Rough figures, taken from calculations and perturbed at random

Task: estimate the approximate HSE06 result for the nearest-neighbour configuration of F occupying one O site and the Hf monovacancy in monoclinic HfO2 (space group P21/c) (remark: the host may rearrange around F_O–v_Hf(-1)).
Answer: E_C − ε(-1/-3) 4.03 eV